Predictions of a model fitted to DFT for known or invented materials (not simulated directly).

When GaSbO4 (Cmmm) is calculated with ML-r²SCAN, the hole mass is 1.56 m_e.

When C11H5N3O4 (P-1) is calculated with ML-r²SCAN+rVV10, the hole mass is 5.9 m_e.

We ran ML-r²SCAN on Rb2SrAs2O6 (C2/m) and found that its hole mass is 1.90 m_e.

When BaCaF4 (I41/a) is calculated with ML-r²SCAN, the hole mass is 9.6 m_e.

We ran ML-r²SCAN on Li2Ni23O24 (P2/m) and found that its hole mass is 2.62 m_e.

When Li2Cd2SnRhF13 (P6_322) is calculated with ML-r²SCAN, the hole mass is 26.0 m_e.

When TiCdSi2NiO8 (P-1) is calculated with ML-r²SCAN+U, the hole mass is 7.6 m_e.

When AcBiO2Se (P2_1/m) is calculated with ML-r²SCAN, the hole mass is 1.22 m_e.